Compound	Symmetry	Method	Bulk elastic modulus [GPa]
Ge3Li2Tb2	Cmcm, orthorhombic	ML-r²SCAN	70